Estimates, from a fitted model

For each compound: ML-estimated energy gap [eV]; ML-estimated Debye temperature [K]
Sn2.85Pt0.15WO6, 2.3, 217
Sb0.94Bi0.06SBr, 2.1, 162
Cu0.93Cd2.15In0.8556Ga0.0744Se4, 1.1, 199
BeLiBr3O9, 5.4, 289
LiSc(SeO3)2 (Pnma), 5.6, 362
Eu(AsS2)2, 1.7, 217
Pb0.55Sn0.45Se, 0.14, 185
CeNb3B3SO13, 2.6, 480
Co3H2S9V2, 0.9, 292
Bi2SeCl2O11, 4.3, 232
K2.88Ba0.12NaW2O8, 5.4, 269
La2BeIn6S13, 1.9, 258
CaIrClO2, 1.8, 255
Pr2Li8W3O16, 4.1, 412
K2Zn5As3.4P0.6, 1.1, 269
Hg0.6Mg1.4GeSe4, 2.0, 216
Li4Cd3Ge2Se9, 2.3, 220
H4Pb3Co4I4O4, 1.7, 168
Ba3F3BiSe3, 1.6, 221
Cs2SnI5.08Br0.92, 1.3, 101
Zn4Mn0.8Co0.2Se5 (Cm), 2.7, 251
MnPSb (Pbca), 0.28, 379
SrMn2S4, 1.5, 300
Cu2Zn0.93Cd0.07SnS4, 1.5, 305